At the ML-r2SCAN level, ZnRu2La4 [R-3m, #166] shows a largest spin magnetic moment in an atom-centered sphere of 0.19 μ_B.

At the ML-r2SCAN+rVV10 level, VSb2Se6 [R3] shows a largest spin magnetic moment in an atom-centered sphere of 1.44 μ_B.

At the ML-r2SCAN level, Co5Ga3Al10Zr4 [C2/m, #12] shows a largest spin magnetic moment in an atom-centered sphere of 0.64 μ_B.

At the ML-r2SCAN level, VRu4Ge2 [R-3m] shows a largest spin magnetic moment in an atom-centered sphere of 0.70 μ_B.

According to ML-r2SCAN, Pt6MnLa2B [R-3m, #166] has a largest spin magnetic moment in an atom-centered sphere of 3.94 μ_B.

At the ML-r2SCAN+rVV10 level, U2TeO6F6 [R-3m, #166] shows a largest spin magnetic moment in an atom-centered sphere of 0.90 μ_B.

At the ML-r2SCAN level, Sn2AgCo3 [P6/mmm, #191] shows a largest spin magnetic moment in an atom-centered sphere of 1.54 μ_B.

At the ML-r2SCAN level, Ir4PtY2Ge3 [P-4m2, #115] shows a largest spin magnetic moment in an atom-centered sphere of 0.31 μ_B.